A fitted model's guesses

rhombohedral SnMnIn2I6 (#146); ML-r2SCAN+U+rVV10 shifted to the HSE06 gap; predicted onset above band gap 0.163 eV
CuYb2Cl5 (C2/c); ML-r2SCAN shifted to the HSE06 gap; predicted onset above band gap 0.163 eV
RaMnSbF (P4/nmm); ML-r2SCAN+rVV10 shifted to the HSE06 gap; predicted onset above band gap 0.122 eV
orthorhombic B4S3 (#58); ML-r2SCAN+rVV10 shifted to the HSE06 gap; predicted onset above band gap 0.410 eV
Ga2Bi4W2O15 (P21); ML-r2SCAN shifted to the HSE06 gap; predicted onset above band gap 0.291 eV
Na4B3IN4 (P1); ML-r2SCAN shifted to the HSE06 gap; predicted onset above band gap 0.446 eV
tetragonal BaPt2O3 (#92); ML-r2SCAN shifted to the HSE06 gap; predicted onset above band gap 0.127 eV
monoclinic Li7H11I3O5 (#4); ML-r2SCAN+rVV10 shifted to the HSE06 gap; predicted onset above band gap 0.155 eV